Surrogate-model predictions

[estimated r2SCAN+rVV10] Cr(110) on ZrC(110) (rock salt structure) (remark: this method has passed no lab check, and failed one on pairs that react): work of separation (WoS) = 4.5 J m-2
[estimated r2SCAN+rVV10] Pm-3n Cr3Si(111) on P63/mmc Mg(0001): work of interfacial separation = 2.7 J m-2
[estimated r2SCAN+rVV10] film of I41/amd Sn(100) on Pnma PtGe(011): work of interfacial separation = 1.3 J m-2
[estimated r2SCAN+rVV10] film of P-6m2 WC(11-20) on P-62m Pd2Ge(10-10): work of interfacial separation = 3.6 J m-2
[estimated r2SCAN+rVV10] film of Pm-3m ScRh3(110) on F-43m CuBr(110) (remark: this method failed a lab check: work of separation): work of interfacial separation = 1.8 J m-2
[estimated r2SCAN+rVV10] film of Pm-3m TbMg(110) on P4mm BaTiO3(100) (remark: this method failed a lab check: work of separation): work of interfacial separation = 2.5 J m-2
[estimated r2SCAN+rVV10] P-4m2 AlInAs2(001) [zincblende (100)] on Fm-3m CrN(100): work of interfacial separation = 1.1 J m-2
[estimated r2SCAN+rVV10] Cd(0001) on YAlO3(100) (orthorhombic perovskite structure) (remark: this method failed a lab check: a work of adhesion's change between two substrates): work of separation (WoS) = 0.7 J m-2
[estimated r2SCAN+rVV10] film of Pnma SrH2(100) on I-42d ZnCN2(110): work of interfacial separation = 0.7 J m-2
[estimated r2SCAN+rVV10] film of P63/m Nb3Se4(10-10) on I4/mcm Ni2B(110): work of interfacial separation = 2 J m-2
[estimated r2SCAN+rVV10] film of P4132 Nb3Al2C(100) on Fm-3m ZrB12(100): work of interfacial separation = 4.2 J m-2
[estimated r2SCAN+rVV10] Cd(0001) on top of ZrSi(210) (remark: this method has passed no lab check, and failed one on pairs that react): work of separation (WoS) = 1.5 J m-2
[estimated r2SCAN+rVV10] P42/mnm MgF2(110) on Pnnm PtO2(110): work of interfacial separation = 2 J m-2
[estimated r2SCAN+rVV10] film of Fd-3m LaRh2(100) on I41/a SrWO4(001) (remark: this method failed a lab check: work of separation): work of interfacial separation = 1.1 J m-2
[estimated r2SCAN+rVV10] film of Fd-3m LuIr2(111) on Fm-3m Rb2Te(111) (remark: this method failed a lab check: work of separation): work of interfacial separation = 0.9 J m-2
[estimated r2SCAN+rVV10] film of I4/mmm Na2HgO2(001) on P42/mnm MnF2(110): work of interfacial separation = 0.6 J m-2
[estimated r2SCAN+rVV10] film of P63/mmc Mg(0001) on Pnma CuSbS2(001) (remark: this method failed a lab check: work of separation): work of interfacial separation = 1.1 J m-2
[estimated r2SCAN+rVV10] film of Pm-3m YZn(110) on Fm-3m Ca(111): work of interfacial separation = 1.5 J m-2
[estimated r2SCAN+rVV10] film of P-3m1 ZrS2(0001) on R-3m CsICl2(11-20): work of interfacial separation = 0.2 J m-2
[estimated r2SCAN+rVV10] film of Cmcm TaB(001) on P63/mmc Co(0001): work of interfacial separation = 4.3 J m-2
[estimated r2SCAN+rVV10] Be(0001) on top of LiGaO2(010) (remark: this method failed a lab check: a work of adhesion's change between two substrates): work of separation (WoS) = 1.6 J m-2
[estimated r2SCAN+rVV10] Cmcm HfGe2(021) on Pnma SrNbO3(100): work of interfacial separation = 2 J m-2
[estimated r2SCAN+rVV10] I41/a CaMoO4(001) on Pm-3m CsPbF3(100): work of interfacial separation = 0.4 J m-2
[estimated r2SCAN+rVV10] 6H SiC(0001)A on P63mc AlN(0001)A: work of interfacial separation = 4.9 J m-2
[estimated r2SCAN+rVV10] film of Fd-3m LuRh2(100) on Aem2 Bi2TeO5(100) (remark: this method failed a lab check: work of separation): work of interfacial separation = 2.1 J m-2
[estimated r2SCAN+rVV10] film of P63/mmc Ti2AlC(0001) on Fd-3m PrMg2(100): work of interfacial separation = 2.7 J m-2
[estimated r2SCAN+rVV10] film of Pm-3m MgAu(110) on Fm-3m Ag(110): work of interfacial separation = 1.9 J m-2
[estimated r2SCAN+rVV10] film of P63/mmc Ti3Al(0001) on Fm-3m Co2MnSn(100): work of interfacial separation = 4.9 J m-2
[estimated r2SCAN+rVV10] P3221 SiO2(10-11) on Fm-3m CdF2(111): work of interfacial separation = 2.2 J m-2
[estimated r2SCAN+rVV10] P-31m Ta2N(11-2-1) on Cmcm HfSi2(001): work of interfacial separation = 4.1 J m-2
[estimated r2SCAN+rVV10] film of P63/m Ba4Ta2O9(0001) on P63/mmc K3Sb(0001): work of interfacial separation = 0.8 J m-2
[estimated r2SCAN+rVV10] film of Fd-3m Bi2Ir2O7(111) on Fm-3m Ag(111): work of interfacial separation = 1.4 J m-2